Estimated by a model fitted to DFT

compound, symmetry, system, functional, remark, result
α-quartz SiO2, P3221, Hf on Si's site next to Li on Si's site, surrogate hybrid DFT (HSE06), -, E_bind (energy released on pairing) for Hf(Si)× + Li(Si)′′′ ⇌ (Hf(Si)-Li(Si))′′′ 0.42 eV
AlN, -, nearest-neighbor V(Al)–V(Al) pair, surrogate hybrid DFT (HSE06), shallow levels aren't counted, (5-/6-) level relative to the valence band maximum 3.89 eV
monoclinic HfO₂, -, nearest-neighbor Nᵢ–In(Hf) pair, estimated hybrid DFT (HSE06), -, E_bind (energy released on pairing) for In(Hf)′ + Nᵢ•• ⇌ (In(Hf)-Nᵢ)• 0.93 eV
2H-WS₂, -, nearest-neighbor P(W)–Hf(W) pair, ML-estimated hybrid DFT (HSE06), -, E_bind (energy released on pairing) for Hf(W)′′ + P(W)′ ⇌ (Hf(W)-P(W))′′′ -0.69 eV
Si, -, "interstitial Br (Brᵢ) diffusion, charge state -1", surrogate DFT (r2SCAN), -, migration barrier 1.17 eV
SiC, F-43m, "N migration by the vacancy mechanism, 3C, on C's site, paired with a vacancy of C, charge 0", ML-predicted DFT (r2SCAN), -, migration barrier 3.85 eV
β-Ga₂O₃, -, "interstitial Ta (Taᵢ) diffusion, charge state +2", ML-estimated DFT (r2SCAN), -, migration barrier 1.51 eV
bromellite (BeO), -, nearest-neighbor Nᵢ–P(O) pair, estimated hybrid DFT (HSE06), shallow levels aren't counted, (4+/3+) level relative to the valence band maximum 0.67 eV
rutile GeO₂, -, "interstitial vanadium diffusion, charge state +4", surrogate DFT (r2SCAN), -, migration barrier 0.97 eV
2H-MoS₂, "P6₃/mmc, #194", nearest-neighbor Mg(Mo)–Cl(S) pair, ML-predicted hybrid DFT (HSE06), shallow levels aren't counted, (0/-) level relative to the valence band maximum 0.2 eV
Ge, -, nearest-neighbor Fᵢ–Sn(Ge) pair, ML-hybrid DFT (HSE06), -, E_bind (energy released on pairing) for E_F at the CBM -0.01 eV
bixbyite Sc₂O₃, -, "interstitial Sb (Sbᵢ) diffusion, charge state +3", ML-DFT (r2SCAN), -, migration barrier 1.87 eV